Surrogate-model predictions

crystal, space group, case, functional, remark, result
wurtzite AlN, -, nearest-neighbor pair of tellurium replacing a nitrogen atom and lithium on the aluminum site, ML-estimated HSE06, -, pair binding energy for a Fermi level at mid-gap 2.24 eV
h-BN, P63/mmc, Hf_B-Hf_B pair, ML-predicted HSE06, -, charge-neutral pair binding energy 1.78 eV
sinoite (Si2N2O), -, complex of a Ga atom occupying a Si site and a Se atom occupying an O site, ML-HSE06, -, binding energy in the neutral charge state 1.58 eV
diamond cubic Si, -, Se_Si-F_i pair, ML-predicted HSE06, shallow levels aren't counted, thermodynamic charge transition level (+1/0) from the valence band 1.11 eV
θ-Al2O3, -, complex of substitutional tellurium on the oxygen sublattice and the aluminum vacancy, ML-estimated HSE06, -, binding energy in the neutral charge state 6.37 eV
monoclinic HfO2, -, Y at a Hf site paired with a N atom at an interstitial site, ML-estimated HSE06, -, binding energy for all-neutral constituents 2.6 eV
rutile TiO2, -, Ca on Ti's site next to K on Ti's site, ML-HSE06, shallow levels aren't counted, -3/-5 thermodynamic level (from VBM) 1.46 eV
rock-salt MgO, -, nearest-neighbour configuration of Ag at a site normally held by Mg and a single Ti atom replacing Mg, ML-estimated HSE06, shallow levels aren't counted, +2/+1 level below the conduction band minimum 5.11 eV
GaP, F-43m, "O migration by the interstitial mechanism, zinc-blende, charge -2", ML-predicted HSE06, -, migration barrier 1.92 eV
zinc-blende ZnSe, F-43m, Mo on Zn's site next to interstitial K, estimated HSE06, -, pair binding energy at total charge +3 -0.66 eV
bixbyite Y2O3, -, nearest-neighbour pair of substitutional Ge on the Y site and C occupying one Y site, estimated HSE06, -, binding energy (positive if they attract) (between neutral defects) 3.1 eV
tetragonal SrTiO3, -, N on O's site next to Na on Sr's site, ML-estimated HSE06, shallow levels aren't counted, (+1/-2) level measured from the valence band maximum 1.71 eV